# Properties predicted by machine learning

Calculations on NbOsSe₄ (2L) with ML-r2SCAN+rVV10 (remark: this method failed a lab check) yield a work of separation of 0.366 J/m².
Calculations on Nb₃CrSe₈ (2L) with ML-r2SCAN+rVV10 (remark: this method failed a lab check) yield a work of separation of 0.358 J/m².